Surrogate-model predictions for real and hypothetical materials (not simulated directly)

Calculations on Ca2 Ga3 In4 Pt1 (P$\bar{4}$m2) with ML-DFT-r2SCAN yield an interband ε$_{2}$ averaged over 800–2500 nm of 30.